# Properties predicted by machine learning for possibly hypothetical materials (not simulated directly)

When orthorhombic Zr6InBi (Amm2) is calculated with ML-r²SCAN, the ε″ (interband, 1 eV) is 39.8.
When tetragonal LiEuBr4 (I41/a) is calculated with ML-r2SCAN+rVV10, the ρλ is 115 ×10⁻¹⁶ Ω m².
When tetragonal ordered LiIn0.5Ga0.5Te2 (I-42m) is calculated with ML-r2SCAN+rVV10, the conduction-band effective mass parallel to the ab plane is 0.36 mₑ.
When triclinic C20H13Br2P (P-1) is calculated with ML-r2SCAN+rVV10 shifted to the HSE06 gap, the refractive index along the c axis at 589 nm is 1.99.
When orthorhombic BaCu2SiS4 (I222) is calculated with ML-r2SCAN+rVV10, the predicted logarithmic volume derivative of the minimum direct bandgap is 4.05 eV.
We ran ML-r2SCAN+U on Ti2NiSb2RhO11 (F222) and found that its magnetisation μ0M is 0.036 T.
When monoclinic Ba2SiS2O2 (P21/m) (at 300 K) is calculated with ML-r2SCAN+rVV10, the wavenumber below which vibrational modes carry 50% of the heat current is 39.3 cm^-1.
When hexagonal CsSr(CO3)F (P-6m2) is calculated with ML-r²SCAN, the maximum thin-film energy harvesting figure of merit is 0.00 GPa.
When monoclinic P2Co5Pt5 (C2/m) is calculated with ML-r²SCAN, the transport spin polarisation is 44 %.
We ran ML-r²SCAN on RbP3O8 (I-4m2) and found that its zero-point energy (ZPE) is 98 meV/atom.
When trigonal Rb2Pa(AsS4)2 (P3) is calculated with ML-r²SCAN, the SOC-corrected formation energy is -0.97 eV per atom.
We ran ML-r²SCAN on monoclinic Mg4NiRh (C2/c) and found that its ε″ (interband, 5 eV) is 3.73.
When orthorhombic Nb5Cu3 (Cmmm) is calculated with ML-r²SCAN, the minimum reflectance of the dip is 53.7 %.
We ran ML-r²SCAN on UO2(HSO4)2 (P21/c) and found that its predicted SOC-corrected minimum direct gap is 2.46 eV.
We ran ML-r²SCAN on orthorhombic Ca2AuN (Cmcm) and found that its minimum reflectance of the dip is 37.1 %.
When triclinic SeTiO3 (P1) is calculated with ML-r2SCAN+U and HSE06, the maximum longitudinal piezoelectric strain coefficient is 24.7 pC/N.